Machine-learning estimates, not calculations

With surrogate r2SCAN+rVV10, we obtain for LuMg(100) on Zr(0001) an interface separation energy of 2.77 J m⁻².
With surrogate r2SCAN+rVV10, we obtain for Im-3m Fe(111) on C2/m BiSe2(10-1) (remark: this method failed a lab check: work of separation) an interface separation energy of 2.61 J m⁻².
Calculations on the Au(001)–spinel-type ZnAl₂O₄(001) interface with surrogate r2SCAN+rVV10 (remark: this method failed a lab check: a work of adhesion's change between two substrates) yield a work of interfacial separation per unit area of 0.78 J m⁻².
With surrogate r2SCAN+rVV10, we obtain for TiB(001) on Mg₂Si(110) (remark: this method failed a lab check: work of separation) an interface separation energy of 2.57 J m⁻².
Calculations on P63mc AlN(10-10) on Pnma Sr2Si(100) with surrogate r2SCAN+rVV10 yield an interface separation energy of 1.4 J m⁻².
With surrogate r2SCAN+rVV10, we obtain for LaH₂(111) on YB₁₂(111) an interface separation energy of 3.36 J m⁻².
Calculations on orthorhombic CsPbBr₃(010) on SrSnO₃(101) with surrogate r2SCAN+rVV10 yield an interface separation energy of 1.09 J m⁻².
With surrogate r2SCAN+rVV10, we obtain for MoN(112̄0) on LaCrO₃(110) (remark: this method failed a lab check: work of separation) an interface separation energy of 2.48 J m⁻².
With surrogate r2SCAN+rVV10, we obtain for P63/mmc Tm(0001) on Fm-3m Na2Se(111) (remark: this method failed a lab check: work of separation) an interface separation energy of 0.62 J m⁻².
With surrogate r2SCAN+rVV10, we obtain for TiSi₂(010) (Cmcm) on CuMnAs(001) an interface separation energy of 3.15 J m⁻².
With surrogate r2SCAN+rVV10, we obtain for KAuO₂(011) on ZrSiO₄(100) an interface separation energy of 0.75 J m⁻².
With surrogate r2SCAN+rVV10, we obtain for PtIn₂(111) on ZrSe₃(001) (remark: this method failed a lab check: work of separation) an interface separation energy of 0.75 J m⁻².